Machine-learning estimates, not calculations

ML-r2SCAN+rVV10 predicts that Pm-3m NiAl(110) on R-3m Al4C3(0001) (remark: this method failed a lab check: work of separation) has a work of separation of 1.27 J/m^2.